amorphous 29.9Al2O3·37.7TiO2·32.5HfO2 was studied in ML-DFT (r2SCAN) (remark: a learned potential made the glass), where its static dielectric constant equals 16.1.
a MgS/In0.1875Al0.1875Ga0.625As heterostructure, coherently strained to (110)-oriented GaAs was studied in ML-HSE06+SOC (remark: this method failed a lab check), where its conduction band offset ΔE_c (positive if lower in MgS) equals -0.47 eV.
amorphous La45Se55 was studied in ML-r2SCAN+rVV10 (remark: a learned potential made the glass), where its tensile modulus equals 46.9 GPa.
an amorphous SiO2/HfO2 stack with an oxide layer whose cations are 50% magnesium and 50% promethium was studied in ML-DFT (r2SCAN) (remark: a learned potential made the glass; this method failed a lab check; the HfO2 is largely crystalline), where its threshold voltage shift equals -0.460 V.
Within ML-r2SCAN+U, a (111)-oriented B1 Mn1 Nb1 O5 surface (P-1) is found to have an E_vac − E_VBM of 6.20 eV.
Within ML-r2SCAN+rVV10, a cubic TaN(100)/trigonal SiO2(10-10) stack, lattice match 3 (remark: this method failed a lab check) is found to have an ideal work of separation of 2.72 J/m^2.
Within ML-r2SCAN+U, a (100)-oriented F6 Si1 V1 surface (Fm-3m) (from the bulk band edges) is found to have an E_vac − E_VBM of 5.73 eV.
Cd2Si2SbAs3 (C2) was studied in ML-r2SCAN+rVV10, where its formation energy from the elements equals -0.11 eV/atom.